At the ML-r2SCAN with HSE06 band edges level, Ti3Ga on AlN(000-1) (remark: this method failed a lab check) shows an electron injection barrier of 0.55 eV.

At the ML-r2SCAN+U and HSE06 level, RaNiP$_{2}$O$_{7}$ (P2$_{1}$/c) shows a static dielectric constant κ of 7.6.